ZnTe₀.₃₇₅Se₀.₆₂₅/InAs heterojunction on a (110) InP substrate by ML-HSE06 + spin-orbit coupling (remark: this method failed a lab check) => valence band lineup (ZnSe₀.₆₂₅Te₀.₃₇₅ measured from InAs) -0.64 eV
GaN/In₀.₁₈₇₅Al₀.₅₆₂₅Ga₀.₂₅N heterojunction on a (101̄0) GaN substrate by ML-HSE06 + spin-orbit coupling (remark: this method failed a lab check) => valence band lineup (GaN measured from In₀.₁₈₇₅Al₀.₅₆₂₅Ga₀.₂₅N) 0.18 eV
InP₀.₂₅As₀.₇₅/Ga₀.₀₆₂₅In₀.₉₃₇₅P heterojunction on a (001) InP substrate by ML-HSE06 + spin-orbit coupling (remark: this method failed a lab check) => valence band lineup (InAs₀.₇₅P₀.₂₅ measured from In₀.₉₃₇₅Ga₀.₀₆₂₅P) 0.45 eV
In₀.₂₅Al₀.₁₂₅Ga₀.₆₂₅N/In₀.₀₆₂₅Al₀.₀₆₂₅Ga₀.₈₇₅N heterojunction on a (0001) Al₀.₂₅Ga₀.₇₅N substrate by ML-HSE06 + spin-orbit coupling (remark: this method failed a lab check) => valence band lineup (In₀.₂₅Al₀.₁₂₅Ga₀.₆₂₅N measured from In₀.₀₆₂₅Al₀.₀₆₂₅Ga₀.₈₇₅N) 0.16 eV
ZnTe₀.₀₆₂₅S₀.₉₃₇₅/AlP₀.₉₃₇₅As₀.₀₆₂₅ heterojunction on a (110) GaAs substrate by ML-HSE06 + spin-orbit coupling (remark: this method failed a lab check) => valence band lineup (ZnS₀.₉₃₇₅Te₀.₀₆₂₅ measured from AlAs₀.₀₆₂₅P₀.₉₃₇₅) -0.32 eV
GaAs/InAs0.3125P0.6875 on AlAs0.8125Sb0.1875(001) by ML-HSE06 + spin-orbit coupling (remark: this method failed a lab check) => valence band lineup (GaAs measured from InAs₀.₃₁₂₅P₀.₆₈₇₅) 0.20 eV
AlSb₀.₆₈₇₅As₀.₃₁₂₅/MgTe heterojunction on a (001) InP substrate by ML-HSE06 + spin-orbit coupling (remark: this method failed a lab check) => valence band lineup (AlAs₀.₃₁₂₅Sb₀.₆₈₇₅ measured from MgTe) 0.94 eV
In₀.₉₃₇₅Al₀.₀₆₂₅As₀.₇₅P₀.₂₅/AlSb heterojunction on a (001) Al₀.₀₆₂₅Ga₀.₉₃₇₅Sb substrate by ML-HSE06 + spin-orbit coupling (remark: this method failed a lab check) => valence band lineup (In₀.₉₃₇₅Al₀.₀₆₂₅As₀.₇₅P₀.₂₅ measured from AlSb) -0.26 eV
In₀.₆₂₅Ga₀.₃₇₅As₀.₅₆₂₅P₀.₄₃₇₅/In₀.₀₆₂₅Al₀.₈₇₅Ga₀.₀₆₂₅As heterojunction on a (001) InP substrate by ML-HSE06 + spin-orbit coupling (remark: this method failed a lab check) => valence band lineup (In₀.₆₂₅Ga₀.₃₇₅As₀.₅₆₂₅P₀.₄₃₇₅ measured from In₀.₀₆₂₅Al₀.₈₇₅Ga₀.₀₆₂₅As) 0.18 eV
In₀.₆₈₇₅Al₀.₃₁₂₅Sb₀.₆₈₇₅P₀.₃₁₂₅/InAs heterojunction on a (001) GaP₀.₃₁₂₅Sb₀.₆₈₇₅ substrate by ML-HSE06 + spin-orbit coupling (remark: this method failed a lab check) => valence band lineup (In₀.₆₈₇₅Al₀.₃₁₂₅Sb₀.₆₈₇₅P₀.₃₁₂₅ measured from InAs) 0.42 eV
Cd₀.₆₂₅Hg₀.₃₇₅S/Hg₀.₁₂₅Zn₀.₂₅Cd₀.₆₂₅S₀.₈₇₅Te₀.₁₂₅ heterojunction on a (001) GaAs substrate by ML-HSE06 + spin-orbit coupling (remark: this method failed a lab check) => valence band lineup (Hg₀.₃₇₅Cd₀.₆₂₅S measured from Hg₀.₁₂₅Zn₀.₂₅Cd₀.₆₂₅S₀.₈₇₅Te₀.₁₂₅) -0.23 eV
ZnTe₀.₀₆₂₅Se₀.₉₃₇₅/In₀.₂₅Al₀.₆₈₇₅Ga₀.₀₆₂₅P heterojunction on a (001) GaAs substrate by ML-HSE06 + spin-orbit coupling (remark: this method failed a lab check) => valence band lineup (ZnSe₀.₉₃₇₅Te₀.₀₆₂₅ measured from In₀.₂₅Al₀.₆₈₇₅Ga₀.₀₆₂₅P) -0.01 eV
Ga₀.₈₁₂₅In₀.₁₈₇₅Sb/Ga₀.₆₈₇₅In₀.₃₁₂₅Sb heterojunction on a (001) GaSb substrate by ML-HSE06 + spin-orbit coupling (remark: this method failed a lab check) => valence band lineup (In₀.₁₈₇₅Ga₀.₈₁₂₅Sb measured from In₀.₃₁₂₅Ga₀.₆₈₇₅Sb) -0.04 eV
In₀.₁₂₅Al₀.₇₅Ga₀.₁₂₅N/GaN heterojunction on a (101̄0) GaN substrate by ML-HSE06 + spin-orbit coupling (remark: this method failed a lab check) => valence band lineup (In₀.₁₂₅Al₀.₇₅Ga₀.₁₂₅N measured from GaN) -0.36 eV
GaSb₀.₅As₀.₅/Al₀.₆₈₇₅In₀.₃₁₂₅As heterojunction on a (001) AlAs₀.₈₁₂₅Sb₀.₁₈₇₅ substrate by ML-HSE06 + spin-orbit coupling (remark: this method failed a lab check) => valence band lineup (GaAs₀.₅Sb₀.₅ measured from In₀.₃₁₂₅Al₀.₆₈₇₅As) 0.87 eV
Ga₀.₆₂₅In₀.₃₇₅As/Al₀.₇₅Ga₀.₂₅As₀.₄₃₇₅Sb₀.₅₆₂₅ heterojunction on a (001) InP substrate by ML-HSE06 + spin-orbit coupling (remark: this method failed a lab check) => valence band lineup (In₀.₃₇₅Ga₀.₆₂₅As measured from Al₀.₇₅Ga₀.₂₅As₀.₄₃₇₅Sb₀.₅₆₂₅) -0.08 eV
Cd₀.₃₁₂₅Hg₀.₆₈₇₅Te/Mg₀.₃₁₂₅Cd₀.₆₈₇₅Te heterojunction on a (110) CdTe substrate by ML-HSE06 + spin-orbit coupling (remark: this method failed a lab check) => valence band lineup (Hg₀.₆₈₇₅Cd₀.₃₁₂₅Te measured from Cd₀.₆₈₇₅Mg₀.₃₁₂₅Te) 0.54 eV
Al₀.₁₂₅In₀.₈₇₅P/GaP₀.₆₈₇₅As₀.₃₁₂₅ heterojunction on a (110) GaP substrate by ML-HSE06 + spin-orbit coupling (remark: this method failed a lab check) => valence band lineup (In₀.₈₇₅Al₀.₁₂₅P measured from GaAs₀.₃₁₂₅P₀.₆₈₇₅) 0.14 eV
Ga₀.₄₃₇₅In₀.₅₆₂₅Sb/In₀.₂₅Al₀.₇₅As₀.₃₁₂₅Sb₀.₆₈₇₅ heterojunction on a (001) InP substrate by ML-HSE06 + spin-orbit coupling (remark: this method failed a lab check) => valence band lineup (In₀.₅₆₂₅Ga₀.₄₃₇₅Sb measured from In₀.₂₅Al₀.₇₅As₀.₃₁₂₅Sb₀.₆₈₇₅) 0.69 eV
AlP/In0.125Al0.75Ga0.125P on GaAs(001) by ML-HSE06 + spin-orbit coupling (remark: this method failed a lab check) => valence band lineup (AlP measured from In₀.₁₂₅Al₀.₇₅Ga₀.₁₂₅P) -0.12 eV
AlSb₀.₆₂₅As₀.₃₇₅/Al₀.₇₅In₀.₂₅As heterojunction on a (001) InP substrate by ML-HSE06 + spin-orbit coupling (remark: this method failed a lab check) => valence band lineup (AlAs₀.₃₇₅Sb₀.₆₂₅ measured from In₀.₂₅Al₀.₇₅As) 0.47 eV
Zn₀.₇₅Mg₀.₂₅O/Ga₀.₈₇₅In₀.₁₂₅N heterojunction on a (0001) AlN substrate by ML-HSE06 + spin-orbit coupling (remark: this method failed a lab check) => valence band lineup (Mg₀.₂₅Zn₀.₇₅O measured from In₀.₁₂₅Ga₀.₈₇₅N) -0.33 eV
Cd₀.₅₆₂₅Zn₀.₄₃₇₅Se/Cd₀.₆₈₇₅Zn₀.₃₁₂₅S heterojunction on a (001) GaSb substrate by ML-HSE06 + spin-orbit coupling (remark: this method failed a lab check) => valence band lineup (Zn₀.₄₃₇₅Cd₀.₅₆₂₅Se measured from Zn₀.₃₁₂₅Cd₀.₆₈₇₅S) 0.35 eV
In₀.₃₁₂₅Ga₀.₆₈₇₅As₀.₃₁₂₅Sb₀.₆₈₇₅/In₀.₃₇₅Al₀.₅Ga₀.₁₂₅As₀.₅Sb₀.₅ heterojunction on a (001) InAs substrate by ML-HSE06 + spin-orbit coupling (remark: this method failed a lab check) => valence band lineup (In₀.₃₁₂₅Ga₀.₆₈₇₅As₀.₃₁₂₅Sb₀.₆₈₇₅ measured from In₀.₃₇₅Al₀.₅Ga₀.₁₂₅As₀.₅Sb₀.₅) 0.37 eV
In0.25Ga0.75As0.25P0.75/In0.25Al0.75As0.5Sb0.5 on GaP(001) by ML-HSE06 + spin-orbit coupling (remark: this method failed a lab check) => valence band lineup (In₀.₂₅Ga₀.₇₅As₀.₂₅P₀.₇₅ measured from In₀.₂₅Al₀.₇₅As₀.₅Sb₀.₅) -0.81 eV
GaSb₀.₈₇₅As₀.₁₂₅/Ga₀.₁₂₅Al₀.₈₇₅Sb heterojunction on a (001) InAs substrate by ML-HSE06 + spin-orbit coupling (remark: this method failed a lab check) => valence band lineup (GaAs₀.₁₂₅Sb₀.₈₇₅ measured from Al₀.₈₇₅Ga₀.₁₂₅Sb) 0.34 eV
In₀.₁₂₅Al₀.₈₇₅As₀.₈₇₅P₀.₁₂₅/Al₀.₃₁₂₅Ga₀.₆₈₇₅As₀.₉₃₇₅Sb₀.₀₆₂₅ heterojunction on a (001) InP substrate by ML-HSE06 + spin-orbit coupling (remark: this method failed a lab check) => valence band lineup (In₀.₁₂₅Al₀.₈₇₅As₀.₈₇₅P₀.₁₂₅ measured from Al₀.₃₁₂₅Ga₀.₆₈₇₅As₀.₉₃₇₅Sb₀.₀₆₂₅) -0.44 eV
Ga₀.₅In₀.₅As/Cd₀.₉₃₇₅Hg₀.₀₆₂₅S heterojunction on a (001) InP substrate by ML-HSE06 + spin-orbit coupling (remark: this method failed a lab check) => valence band lineup (In₀.₅Ga₀.₅As measured from Hg₀.₀₆₂₅Cd₀.₉₃₇₅S) 1.28 eV
GaSb₀.₇₅As₀.₂₅/InSb₀.₁₈₇₅As₀.₈₁₂₅ heterojunction on a (001) Al₀.₅₆₂₅Ga₀.₄₃₇₅Sb substrate by ML-HSE06 + spin-orbit coupling (remark: this method failed a lab check) => valence band lineup (GaAs₀.₂₅Sb₀.₇₅ measured from InAs₀.₈₁₂₅Sb₀.₁₈₇₅) 0.35 eV
GaP₀.₈₇₅As₀.₁₂₅/AlSb₀.₁₂₅As₀.₈₇₅ heterojunction on a (001) GaAs substrate by ML-HSE06 + spin-orbit coupling (remark: this method failed a lab check) => valence band lineup (GaAs₀.₁₂₅P₀.₈₇₅ measured from AlAs₀.₈₇₅Sb₀.₁₂₅) 0.04 eV
MgSe₀.₅S₀.₅/Al₀.₁₂₅In₀.₈₇₅As heterojunction on a (001) InAs substrate by ML-HSE06 + spin-orbit coupling (remark: this method failed a lab check) => valence band lineup (MgS₀.₅Se₀.₅ measured from In₀.₈₇₅Al₀.₁₂₅As) -1.72 eV
Al₀.₈₇₅In₀.₁₂₅P/Al₀.₆₂₅Ga₀.₃₇₅As₀.₆₈₇₅P₀.₃₁₂₅ heterojunction on a (001) GaAs substrate by ML-HSE06 + spin-orbit coupling (remark: this method failed a lab check) => valence band lineup (In₀.₁₂₅Al₀.₈₇₅P measured from Al₀.₆₂₅Ga₀.₃₇₅As₀.₆₈₇₅P₀.₃₁₂₅) -0.42 eV